Estimates, from a fitted model

# ML-estimated melting point [K]; ML-estimated thermal conductivity [W m⁻¹ K⁻¹]
Br5Na2Sc | 830 0.88
FePr4S3 | 1867 4.64
GaRh7 | 1930 73
CrSI | 1150 3.57
I6Rb3Tb | 933 0.51
IrMnO6Sr3 | 1744 2.03
Eu3O6Sc | 2415 4.18
Al9Er26Ru8 | 1311 1.16